Estimates from a network trained on simulations (not calculations).

orthorhombic HfGeTe4 (010) covered by hexagonal LiO (0001) / ML-r2SCAN+rVV10 (remark: this method failed a lab check) / work of separation per unit area: 0.3 J/m²
tetragonal Ba4Sb2O (001) covered by orthorhombic InGaN2 (100) [wurtzite (11-20)] / ML-r2SCAN+rVV10 (remark: this method failed a lab check) / work of separation per unit area: 1.1 J/m²
orthorhombic Ca2Ge (011) covered by cubic ZnSe2 (100) / ML-r2SCAN+rVV10 (remark: this method failed a lab check) / work of separation per unit area: 2.1 J/m²
rhombohedral Bi2Te3 (0001) covered by tetragonal Sn (100) / ML-r2SCAN+rVV10 (remark: this method failed a lab check) / work of separation per unit area: 0.4 J/m²
P6/mmm AlB2(0001) on P-4m2 AlInP2(112) [zincblende (110)] / ML-r2SCAN+rVV10 (remark: this method failed a lab check) / work of separation per unit area: 1.3 J/m²
hexagonal LiPd (0001) covered by lorándite TlAsS2 (001) / ML-r2SCAN+rVV10 (remark: this method failed a lab check) / work of separation per unit area: 1.7 J/m²
tetragonal Ba4As2O (001) covered by X1-La2SiO5 (010) / ML-r2SCAN+rVV10 (remark: this method failed a lab check) / work of separation per unit area: 0.8 J/m²
orthorhombic RuGa2 (010) covered by tetragonal Bi2O2Se (112) / ML-r2SCAN+rVV10 (remark: this method failed a lab check) / work of separation per unit area: 1.4 J/m²
cubic GaAs (110) covered by L10 NbIr (110) / ML-r2SCAN+rVV10 (remark: this method failed a lab check) / work of separation per unit area: 2.8 J/m²
perovskite YScO3 (110) covered by β′-TaRu (101) / ML-r2SCAN+rVV10 (remark: this method failed a lab check) / work of separation per unit area: 2.3 J/m²
tetragonal K2HgO2 (001) covered by cubic TiN (100) / ML-r2SCAN+rVV10 (remark: this method failed a lab check) / work of separation per unit area: 0.5 J/m²
orthorhombic Cu2SnTe3 (101) covered by rhombohedral Zr3O (0001) / ML-r2SCAN+rVV10 (remark: this method failed a lab check) / work of separation per unit area: 2.8 J/m²
monoclinic In2Ge2O7 (010) covered by hexagonal CdSe (10-10) / ML-r2SCAN+rVV10 (remark: this method failed a lab check) / work of separation per unit area: 0.9 J/m²
C2/c GdNbO4(110) on I-42d MgSiAs2(100) / ML-r2SCAN+rVV10 (remark: this method failed a lab check) / work of separation per unit area: 1.2 J/m²
zircon-type HfSiO4 (100) covered by perovskite Ti3AlC (100) / ML-r2SCAN+rVV10 (remark: this method failed a lab check) / work of separation per unit area: 1.5 J/m²
tetragonal Cu2ZnSnSe4 (100) covered by hexagonal Mg (10-10) / ML-r2SCAN+rVV10 (remark: this method failed a lab check) / work of separation per unit area: 1.5 J/m²
eulytite-type Bi4Ge3O12 (100) covered by chalcopyrite MgGeAs2 (110) / ML-r2SCAN+rVV10 (remark: this method failed a lab check) / work of separation per unit area: 1.1 J/m²
cubic Si (100) covered by half-Heusler LiZnP (110), lattice match 3 / ML-r2SCAN+rVV10 (remark: this method failed a lab check) / work of separation per unit area: 1.5 J/m²
tetragonal BaTe3 (100) covered by rhombohedral Y2C (0001) / ML-r2SCAN+rVV10 (remark: this method failed a lab check) / work of separation per unit area: 2.7 J/m²
rhombohedral NiBr2 (0001) covered by tetragonal TaO2 (100) / ML-r2SCAN+rVV10 (remark: this method failed a lab check) / work of separation per unit area: 0.2 J/m²
Fd-3m MgRh2O4(100) on R-3 MgTiO3(01-12) / ML-r2SCAN+rVV10 (remark: this method failed a lab check) / work of separation per unit area: 2.3 J/m²
cubic SrS (100) covered by hcp Er (0001), lattice match 2 / ML-r2SCAN+rVV10 (remark: this method failed a lab check) / work of separation per unit area: 0.9 J/m²
hexagonal TaSi2 (0001) covered by cubic Tl2PtCl6 (111), lattice match 2 / ML-r2SCAN+rVV10 (remark: this method failed a lab check) / work of separation per unit area: 1.1 J/m²
rhombohedral Al2O3 (0001) covered by monoclinic Ga4GeO8 (20-1) / ML-r2SCAN+rVV10 (remark: this method failed a lab check) / work of separation per unit area: 0.6 J/m²